ML-r²SCAN+rVV10 gives monoclinic Cs18Li12Cr2Co3Sb15 [#11] (temperature: 300) an isotope-pure κph at T = 300 K, averaged over directions (BTE, r2SCAN) of 0.51 W/m·K.
ML-r2SCAN meta-GGA predicts that triclinic Cs2Na3Li4Sb2F15 [#1] (evaluated at temperature T = 300 K) has a phonon thermal conductivity of the isotopically pure crystal of 0.66 W/m·K.
ML-r2SCAN meta-GGA gives orthorhombic Sr2Ge4PbWO15 [#62] (evaluated at temperature T = 300 K) a phonon thermal conductivity of the isotopically pure crystal of 1.67 W/m·K.
ML-r2SCAN meta-GGA predicts that orthorhombic K2Ni3S4 (potassium nickel sulfide) [#69] (evaluated at temperature T = 300 K) has a phonon thermal conductivity of the isotopically pure crystal of 2.75 W/m·K.
ML-r2SCAN meta-GGA predicts that monoclinic RbLa2NbO6 (rubidium lanthanum niobium oxide) [#14] has an isotope-pure κph at T = 300 K, averaged over directions (BTE, r2SCAN) of 1.72 W/m·K.
ML-r²SCAN+rVV10 predicts that tetragonal SnS (tin sulfide) [#87] (evaluated at temperature T = 300 K) has a phonon thermal conductivity of the isotopically pure crystal of 1.63 W/m·K.
ML-r2SCAN meta-GGA predicts that Sr2EuP4HSe3O20 [P1] (at 300 K) has a phonon thermal conductivity of the isotopically pure crystal of 1.19 W/m·K.
ML-r²SCAN+U gives monoclinic Cs6V2NiPd2F21 [#14] (evaluated at temperature T = 300 K) a phonon thermal conductivity of the isotopically pure crystal of 0.52 W/m·K.
ML-r²SCAN+U gives monoclinic KFeV2O7 (potassium iron vanadium oxide) [#13] (evaluated at temperature T = 300 K) a phonon thermal conductivity of the isotopically pure crystal of 1.70 W/m·K.
ML-r2SCAN meta-GGA predicts that triclinic ordered CaZr0.25Ti0.75GeO5 [#2] has an isotope-pure κph at T = 300 K, averaged over directions (BTE, r2SCAN) of 2.78 W/m·K.
ML-r2SCAN meta-GGA gives orthorhombic Cd2SnO4 (cadmium tin oxide) [#74] an isotope-pure κph at T = 300 K, averaged over directions (BTE, r2SCAN) of 9.0 W/m·K.
ML-r2SCAN meta-GGA gives monoclinic LaBa2O4 (lanthanum barium oxide) [#15] (evaluated at temperature T = 300 K) a phonon thermal conductivity of the isotopically pure crystal of 1.99 W/m·K.
ML-r2SCAN meta-GGA predicts that monoclinic U2Ta2Sn2O13 (uranium tantalum tin oxide) [#15] (evaluated at temperature T = 300 K) has a phonon thermal conductivity of the isotopically pure crystal of 1.98 W/m·K.
ML-r²SCAN+rVV10 predicts that rhombohedral Ba3PbZrS6 (barium lead zirconium sulfide) [#167] has an isotope-pure κph at T = 300 K, averaged over directions (BTE, r2SCAN) of 1.22 W/m·K.
ML-r2SCAN meta-GGA predicts that monoclinic TaSbP2O9 [#6] (evaluated at temperature T = 300 K) has a phonon thermal conductivity of the isotopically pure crystal of 1.57 W/m·K.
ML-r2SCAN meta-GGA gives monoclinic Rb2UAlCu2GeS7 [#15] (evaluated at temperature T = 300 K) a phonon thermal conductivity of the isotopically pure crystal of 0.68 W/m·K.
ML-r²SCAN+rVV10 predicts that monoclinic MnSbSe2Br [#12] (evaluated at temperature T = 300 K) has a phonon thermal conductivity of the isotopically pure crystal of 1.25 W/m·K.
ML-r2SCAN meta-GGA gives rhombohedral Sr2LaSbO6 [#148] an isotope-pure κph at T = 300 K, averaged over directions (BTE, r2SCAN) of 1.49 W/m·K.
ML-r2SCAN meta-GGA predicts that monoclinic Sr5Be2AgO8 (strontium beryllium silver oxide) [#12] (evaluated at temperature T = 300 K) has a phonon thermal conductivity of the isotopically pure crystal of 2.73 W/m·K.
ML-r²SCAN+rVV10 gives NaGaBiAs3 [I41] (temperature: 300) an isotope-pure κph at T = 300 K, averaged over directions (BTE, r2SCAN) of 1.25 W/m·K.
ML-r2SCAN meta-GGA predicts that triclinic RbH15C13N6O5 [#2] (evaluated at temperature T = 300 K) has a phonon thermal conductivity of the isotopically pure crystal of 1.00 W/m·K.
ML-r2SCAN meta-GGA predicts that triclinic Sr3Ir2Pb2O12 (strontium iridium lead oxide) [#2] (evaluated at temperature T = 300 K) has a phonon thermal conductivity of the isotopically pure crystal of 1.98 W/m·K.
ML-r²SCAN+rVV10 gives K2SnGeTe4 [P21/c] (temperature: 300) an isotope-pure κph at T = 300 K, averaged over directions (BTE, r2SCAN) of 0.33 W/m·K.
ML-r²SCAN+rVV10 predicts that monoclinic BaAg6Te4 (barium silver telluride) [#8] has an isotope-pure κph at T = 300 K, averaged over directions (BTE, r2SCAN) of 0.275 W/m·K.